These calculated values have been blurred a little, so none is exact.

If approximate r2SCAN+rVV10 with HSE06 band edges is used for Pbcm CaNb2O4(010) on Pbcn MgNb2O6(100), the resulting valence offset (film less substrate) is 4.8 eV.
The approximate r2SCAN+rVV10 with HSE06 band edges functional places the valence offset (film less substrate) for Fm-3m CaTe(100) on P-3m1 CaCd2Sb2(10-11) at about -0.8 eV.
Here the valence offset (film less substrate) for R3m InSe(0001) on Pm-3m CsAu(110) is given by approximate r2SCAN+rVV10 with HSE06 band edges as about -1.73 eV.
For a system consisting of P63/mmc InSe(0001) on P-3m1 SnS2(0001), the approximate r2SCAN+rVV10 with HSE06 band edges valence offset (film less substrate) is about 1.18 eV.
Q: What is the approximate r2SCAN+rVV10 with HSE06 band edges valence offset (film less substrate) for Cmce Ba2PdF6(100) on I4/mmm Ba2SnO4(001)? A: about 0.26 eV.
With approximate r2SCAN+rVV10 with HSE06 band edges, the valence offset (film less substrate) for I4mm Pb2ZrTiO6(110) [perovskite (100)] on Pa-3 PtP2(100) is -2.3 eV.
Approximate r2SCAN+rVV10 with HSE06 band edges predicts the valence offset (film less substrate) for P63mc BeO(10-10) on P4/nmm Bi2OS2(001) to be -2.6 eV.
Next is I-42d ZnSnAs2(110) on Fm-3m KI(110), where approximate r2SCAN+rVV10 with HSE06 band edges puts the valence offset (film less substrate) at about 1.9 eV.
Approximate r2SCAN+rVV10 with HSE06 band edges | P21/c NdCuS2(001) on I41/amd LuVO4(100) (remark: 4f levels left out) | valence offset (film less substrate) | 3.63 eV
In the approximate r2SCAN+rVV10 with HSE06 band edges description of P63mc CdSe(10-10) on P63mc BeO(11-20), the valence offset (film less substrate) is 2.43 eV.
This section concerns C2/c Nb2O5(100) on Cmc21 Ge2ON2(110), whose valence offset (film less substrate) in approximate r2SCAN+rVV10 with HSE06 band edges is 0.0 eV.
Density functional theory with approximate r2SCAN+rVV10 with HSE06 band edges puts the valence offset (film less substrate) for R-3m Ba3As2O8(01-12) on Fd-3m Co3O4(110) at about -1.69 eV.
For the valence offset (film less substrate) for P3221 SiO2(10-10) on R-3m Sr3V2O8(0001), the approximate r2SCAN+rVV10 with HSE06 band edges value is -0.54 eV.
The short answer is that the approximate r2SCAN+rVV10 with HSE06 band edges valence offset (film less substrate) for I4/mmm Sr2TiO4(001) on Pa-3 PtP2(100) is -3.2 eV.
Our approximate r2SCAN+rVV10 with HSE06 band edges estimate of the valence offset (film less substrate) for P42/nmc HfO2(001) on Fd-3m Ge(100) is -4.7 eV.
